| Compound | Theory | Result |
|---|---|---|
| Ga0.125In0.875As/Ga0.25Al0.75Sb heterostructure on InAs(001) | ML-HSE06 + spin-orbit coupling | estimated band gap Eg of In0.875Ga0.125As 0.267 eV |
| Ge0.40625Si0.59375/Si0.1875Ge0.6875Sn0.125 heterostructure on Si(001) | ML-HSE06 + spin-orbit coupling | estimated band gap Eg of Si0.59375Ge0.40625 0.83 eV |
| Ga0.875In0.125Sb/Ga0.625Al0.375Sb heterostructure on InAs(001) | ML-HSE06 + spin-orbit coupling | estimated band gap Eg of In0.125Ga0.875Sb 0.462 eV |
| In0.125Al0.8125Ga0.0625N/Ga0.9375Al0.0625N heterostructure on Al0.8125Ga0.1875N(0001) | ML-HSE06 + spin-orbit coupling | estimated band gap Eg of In0.125Al0.8125Ga0.0625N 4.22 eV |
| Ga0.8125In0.1875P/Al0.9375In0.0625P heterostructure on Al0.9375Ga0.0625P(001) | ML-HSE06 + spin-orbit coupling | estimated band gap Eg of In0.1875Ga0.8125P 2.11 eV |
| In0.25Ga0.75As0.3125P0.6875/ZnSe on GaP(001) | ML-HSE06 + spin-orbit coupling | estimated band gap Eg of In0.25Ga0.75As0.3125P0.6875 1.76 eV |
| Ge0.46875Si0.53125/Ge heterostructure on MgS(110) | ML-HSE06 + spin-orbit coupling | estimated band gap Eg of Si0.53125Ge0.46875 0.85 eV |
| Ga0.5625In0.4375Sb/In0.3125Al0.375Ga0.3125Sb heterostructure on InP(001) | ML-HSE06 + spin-orbit coupling | estimated band gap Eg of In0.4375Ga0.5625Sb 0.320 eV |
| Cd0.8125Zn0.1875Se/Hg0.625Zn0.375S0.75Te0.25 heterostructure on InAs(110) | ML-HSE06 + spin-orbit coupling | estimated band gap Eg of Zn0.1875Cd0.8125Se 1.44 eV |
| Zn0.5625Hg0.4375Te/Hg0.125Zn0.375Cd0.5Te heterostructure on CdTe(001) | ML-HSE06 + spin-orbit coupling | estimated band gap Eg of Hg0.4375Zn0.5625Te 0.57 eV |
| Ge0.8125Si0.1875/In0.25Al0.75As0.6875P0.3125 heterostructure on In0.125Ga0.875As(001) | ML-HSE06 + spin-orbit coupling | estimated band gap Eg of Si0.1875Ge0.8125 0.77 eV |
| GaSb0.9375As0.0625/Al0.5625In0.4375As heterostructure on In0.625Al0.375As(001) | ML-HSE06 + spin-orbit coupling | estimated band gap Eg of GaAs0.0625Sb0.9375 0.64 eV |